Formula; Theory; Remark; Formation energy [eV per atom]
amorphous Ti76Ta24 oxynitride with 43% N; ML-r2SCAN+rVV10; a learned potential made the glass; -2.42
a-GaInTe (atomic ratio Ga:In:Te = 7:6:87); ML-r2SCAN+rVV10; a learned potential made the glass; -0.01
a-Zr21.6Y12Ge1.8O64.7; ML-r2SCAN+rVV10; a learned potential made the glass; -3.66
a-Ge31.4Al2.4O66.3; ML-r2SCAN+rVV10; a learned potential made the glass; -1.79
amorphous In47Zn24Ga21Bi8 oxide; ML-r2SCAN+rVV10; a learned potential made the glass; -1.76
NiAl metallic glass (atomic ratio Ni:Al = 79:21); ML-r²SCAN; a learned potential made the glass; -0.19
amorphous Ga19Se42S39; ML-r2SCAN+rVV10; a learned potential made the glass; -0.22
a-Zr13.1Sn11.1Li8.1In6.1O61.6; ML-r2SCAN+rVV10; a learned potential made the glass; -2.57
a-Ga27.2Ge8.8Y2.3O61.8; ML-r2SCAN+rVV10; a learned potential made the glass; -2.04
a-Sn17.1Ga10.9Zn10.9O61.2; ML-r2SCAN+rVV10; a learned potential made the glass; -1.78
a-Si19.9La9.8Zr5.2O65; ML-r2SCAN+rVV10; a learned potential made the glass; -3.32
a-SbSe (atomic ratio Sb:Se = 28:72); ML-r2SCAN+rVV10; a learned potential made the glass; -0.09
amorphous Zr82Mg18 oxide; ML-r2SCAN+rVV10; a learned potential made the glass; -3.57
CoCuZrY metallic glass (atomic ratio Co:Cu:Zr:Y = 80:11:5:4); ML-r²SCAN; a learned potential made the glass; 0.07
a-Zn31.5Al7.2Sn6.3O55; ML-r2SCAN+rVV10; a learned potential made the glass; -1.89
a-Zr20.5La15.4O64.1; ML-r2SCAN+rVV10; a learned potential made the glass; -3.73
amorphous Y54Zr30Hf16 oxide; ML-r2SCAN+rVV10; a learned potential made the glass; -3.77
WTiLa metallic glass (atomic ratio W:Ti:La = 57:35:8); ML-r²SCAN; a learned potential made the glass; 0.31
a-Zr–Ba–O–N (26.3 at.% Zr, 11.3 at.% Ba, 59.3 at.% O and 3.1 at.% N); ML-r2SCAN+rVV10; a learned potential made the glass; -3.46
a-Al31.6Na4.9Si4.5O58.9; ML-r2SCAN+rVV10; a learned potential made the glass; -3.11
a-Zr–Hf–O–N (22.2 at.% Zr, 16.1 at.% Hf, 32.1 at.% O and 29.6 at.% N); ML-r2SCAN+rVV10; a learned potential made the glass; -2.69
amorphous Y71W18Sr11 oxide; ML-r2SCAN+rVV10; a learned potential made the glass; -3.47
a-Ta22.1Al9O68.8; ML-r2SCAN+rVV10; a learned potential made the glass; -3.06
a-Ti–Si–O–N (19.9 at.% Ti, 15.7 at.% Si, 50.9 at.% O and 13.5 at.% N); ML-r2SCAN+rVV10; a learned potential made the glass; -2.71